Machine-learning estimates, not calculations

Pmmn Cu3Sn(021)/Im-3m Cr(110) interface
functional: ML-estimated r2SCAN+rVV10
work of separation: 3.32 J/m²

Pm-3n Nb3Ge(100)/Pnma PtGe(001) interface
functional: ML-estimated r2SCAN+rVV10
work of separation: 3.53 J/m²

Fm-3m HfC(100)/Fm-3m Ag(111) interface
functional: ML-estimated r2SCAN+rVV10
work of separation: 1.61 J/m²

Cmcm CaAg(010)/P63mc BeO(0001)A interface
functional: ML-estimated r2SCAN+rVV10
remark: this method failed a lab check: work of separation
work of separation: 1.42 J/m²

Cmcm HfGe2(001) on Pnma GaO2H(100)
functional: ML-estimated r2SCAN+rVV10
remark: this method failed a lab check: work of separation
work of separation: 0.72 J/m²

P-3m1 PtTe2(0001)/Fm-3m DyH2(111) interface
functional: ML-estimated r2SCAN+rVV10
work of separation: 1.22 J/m²

Cd(0001)/Zr-terminated Zr2SnC(0001) stack
functional: ML-estimated r2SCAN+rVV10
remark: this method has passed no lab check, and failed one on pairs that react
work of separation: 2.65 J/m²